Estimated by a model fitted to DFT

F-43m GaAs(110) on Fm-3m Mg2Si(110) by ML-r2SCAN+rVV10 => work of separation 1.06 J m-2
film of tetragonal FePt (001) on hexagonal AuSn (10$\bar{1}$0) by ML-r2SCAN+rVV10 => work of separation 2.81 J m-2
film of hexagonal WN (0001) on WC-type ZrTe (11$\bar{2}$0) by ML-r2SCAN+rVV10 => work of separation 3.13 J m-2
film of cubic DyH$_{2}$ (110) on cubic Y$_{2}$Ti$_{2}$O$_{7}$ (110) by ML-r2SCAN+rVV10 (remark: this method failed a lab check: work of separation) => work of separation 1.44 J m-2
film of trigonal Zr$_{5}$Te$_{6}$ (10$\bar{1}$0) on orthorhombic MoO$_{3}$ (100) by ML-r2SCAN+rVV10 (remark: this method failed a lab check: work of separation) => work of separation 1.61 J m-2
film of cubic PrB$_{6}$ (111) on rhombohedral B$_{13}$C$_{2}$ (0001) by ML-r2SCAN+rVV10 => work of separation 3.33 J m-2
Pt(001) on CoSi2(110) (fluorite structure) by ML-r2SCAN+rVV10 (remark: this method has passed no lab check, and failed one on pairs that react) => work of separation 4.75 J m-2
orthorhombic perovskite-structured LaGaO$_{3}$ (010) covered by Cu (001) by ML-r2SCAN+rVV10 (remark: this method failed a lab check: a work of adhesion's change between two substrates) => work of separation 1.93 J m-2
P-3m1 Sb2Te(0001) on Pm-3m LaCd(110) by ML-r2SCAN+rVV10 => work of separation 1.37 J m-2
film of β′-NbRu (101) on cubic CdS (110) by ML-r2SCAN+rVV10 (remark: this method failed a lab check: work of separation) => work of separation 2.09 J m-2
film of cubic CdF$_{2}$ (111) on rhombohedral SmSI (0001) by ML-r2SCAN+rVV10 => work of separation 0.23 J m-2
Pm-3m NiAl(110) on Fm-3m Co(100) by ML-r2SCAN+rVV10 => work of separation 3.73 J m-2
Pnma Cr3C2(001) on P42/mnm TiO2(101) by ML-r2SCAN+rVV10 (remark: this method failed a lab check: work of separation) => work of separation 2.55 J m-2
film of cubic Laves phase PrPt$_{2}$ (111) on cubic SrHg (111) by ML-r2SCAN+rVV10 => work of separation 2.64 J m-2
TiSi$_{2}$ (010) (C49 type) covered by Pb (111) by ML-r2SCAN+rVV10 (remark: this method has passed no lab check, and failed one on pairs that react) => work of separation 1.34 J m-2
film of MAX-phase Ti$_{2}$AlN (0001) on cubic CaSe (100) by ML-r2SCAN+rVV10 (remark: this method failed a lab check: work of separation) => work of separation 1.46 J m-2
film of orthorhombic HfTe$_{5}$ (010) on rhombohedral KDyS$_{2}$ (0001) by ML-r2SCAN+rVV10 (remark: this method failed a lab check: work of separation) => work of separation 0.38 J m-2
film of NaTl-type LiGa (111) on cubic ZrO$_{2}$ (111) by ML-r2SCAN+rVV10 (remark: this method failed a lab check: work of separation) => work of separation 0.78 J m-2
film of orthorhombic Sc$_{2}$S$_{3}$ (001) on rhombohedral KErS$_{2}$ (10$\bar{1}$1) by ML-r2SCAN+rVV10 => work of separation 0.59 J m-2
film of fcc Cu (111) on tetragonal NbPd$_{3}$ (112) by ML-r2SCAN+rVV10 => work of separation 3.58 J m-2
film of fcc Pd (111) on cubic LaSn$_{3}$ (111) by ML-r2SCAN+rVV10 => work of separation 3.23 J m-2
film of perovskite LaRhO$_{3}$ (001) on perovskite NdScO$_{3}$ (001) by ML-r2SCAN+rVV10 => work of separation 3.22 J m-2
P-3m1 MgBr2(0001) on Cmc21 Ag2GeS3(010) by ML-r2SCAN+rVV10 => work of separation 0.22 J m-2
fluorite-structured NiSi$_{2}$ (110) covered by Mg (0001) by ML-r2SCAN+rVV10 (remark: this method has passed no lab check, and failed one on pairs that react) => work of separation 1.79 J m-2
Pm-3n V3Sb(110) on Pm-3m NbIr3(111) by ML-r2SCAN+rVV10 => work of separation 5.22 J m-2
I41md NbP(001) on Fm-3m NaBr(110) by ML-r2SCAN+rVV10 (remark: this method failed a lab check: work of separation) => work of separation 0.81 J m-2
film of tetragonal Hf$_{3}$Ge$_{2}$ (110) on rhombohedral LaCuO$_{2}$ (11$\bar{2}$0) by ML-r2SCAN+rVV10 (remark: this method failed a lab check: work of separation) => work of separation 1.76 J m-2
film of orthorhombic Pd$_{3}$Te$_{2}$ (010) on orthorhombic ZrGe$_{2}$ (001) by ML-r2SCAN+rVV10 => work of separation 2.37 J m-2
film of orthorhombic Cu$_{2}$GeTe$_{3}$ (121) on stannite Cu$_{2}$CdGeTe$_{4}$ (110) by ML-r2SCAN+rVV10 (remark: this method failed a lab check: work of separation) => work of separation 0.75 J m-2
film of orthorhombic YGe (001) on rock-salt TbAs (100) by ML-r2SCAN+rVV10 => work of separation 1.27 J m-2
film of tetragonal Cu$_{2}$S (102) on tetragonal Ba$_{2}$ZnN$_{2}$ (101) by ML-r2SCAN+rVV10 => work of separation 0.75 J m-2
film of hexagonal CuScO$_{2}$ (11$\bar{2}$0) on cubic BaO (100) by ML-r2SCAN+rVV10 => work of separation 1.5 J m-2